Estimates from a network trained on simulations for known or invented materials (not calculations)

We ran an ML model of a dielectric-dependent hybrid + spin-orbit coupling on the interface of BiScO3 with PbHf0.5Ti0.5O3 on Sr0.5Pb0.5Zr0.25Ge0.75O3(001) (remark: this method failed a lab check) and found that its electron barrier from the first layer into the second is -0.3 eV.
We ran ML-r2SCAN meta-GGA on Li3Mg2AsO6 in R3, #146 and found that its mean electron effective mass is 0.6 electron masses.
When Lu5Si3 on AlN(0001) is calculated with ML-r²SCAN with HSE06 band edges (remark: this method failed a lab check), the electron barrier is 2.1 eV.
We ran ML-r2SCAN meta-GGA on Ra5ZrTi4O15 in Cmm2 and found that its static dielectric constant is 55.
We ran an ML model of the study of a defect (r²SCAN+rVV10, against HSE06's band edges) on sulfur in an interstitial position in SnO in Cmcm, #63 (remark: further charges may be stable) and found that its defect's formation energy in mid-gap, under the growth that favours it is 2.5 eV.
When Fe70W17B13 glass (at.%) is calculated with ML-r2SCAN meta-GGA (remark: a learned potential made the glass), the formation energy is 0.2 eV/atom.
When BaMo26 in P63mc, #186 is calculated with ML-r2SCAN meta-GGA, the bulk modulus is 222 GPa.
When the (100) surface plane of BeHgSi2Sb4 in I-4, #82 is calculated with ML-r²SCAN+rVV10, the ionization potential is 4.7 eV.
When the a-YTbO3/4H-SiC insulator-semiconductor interface is calculated with ML-r²SCAN with hybrid band edges (remark: a learned potential made the glass; this method failed a lab check; 4f levels left out), the electron barrier is -0.2 eV.
When Rh6Fe5Sn in Cmmm is calculated with ML-r2SCAN meta-GGA, the formation energy is -0.3 eV per atom.
We ran ML-r2SCAN meta-GGA on Lu/ZnO (10-10) and found that its interface energy is -7.1 J/m².
We ran ML-HSE06 hybrid DFT on HgGaSi5As3 in P1, #1 and found that its estimated band gap is 1.3 eV.
When TlIn5S8 in Cm, #8 is calculated with ML-r2SCAN meta-GGA, the electronic permittivity by r2SCAN is 6.8.
We ran ML-HSE06 hybrid DFT on a substitutional fluorine impurity at the oxygen site in Li6Ho(BO3)3 in P21/c, #14 (remark: further charges may be stable; 4f levels left out) and found that its transition level above valence band (+1/0) is 5.1 eV.
When Sn on S's site in Er2ZnS4 in Pnma is calculated with an ML model of the study of a defect (r²SCAN, against HSE06's band edges) (remark: further charges may be stable), the defect's formation energy in mid-gap, under the growth that favours it is 2.9 eV.
When Y5Si3/ZnTe (001) is calculated with ML-r2SCAN meta-GGA, the interface energy is -0.7 J/m².
When In2O2(CO3) in Pbam, #55 is calculated with ML-r2SCAN meta-GGA, the shear modulus is 53 GPa.
When monolayer SnSe2 on Pt(111) is calculated with ML-r²SCAN+rVV10, the unrelaxed work of separation is 1.9 J/m².
We ran ML-HSE06 on a learned potential's paths on Cs migration by the vacancy mechanism in Cs2Ru(HfO)Cl5·2H2O in P21/c (charge: 1, path: the easiest) and found that its migration barrier is 0.5 eV.
We ran ML-r²SCAN+rVV10 on cubic PbTiO3 (110) covered by tetragonal ZrO2 (001) (remark: this method failed a lab check) and found that its work of separation is 1.9 J/m².
We ran ML-r²SCAN+rVV10 on AsPS3 in Ima2, #46 and found that its mean electron effective mass is 1.1 electron masses.
When a substitutional indium impurity at the oxygen site in Ga2O3 in C2/m, #12 (optimal growth conditions for forming the defect) is calculated with ML-r²SCAN with HSE06 band edges (remark: further charges may be stable), the formation energy with Fermi level in mid gap is 2.7 eV.
When NaSc3In4Ge2N10 in R3m, #160 is calculated with ML-r2SCAN meta-GGA, the shear modulus is 79 GPa.
When Be migration by the vacancy mechanism in Be2GeSiN4 in I-4 (charge: 2, path: the easiest) is calculated with ML-r²SCAN on a learned potential's paths, the migration barrier is 2.5 eV.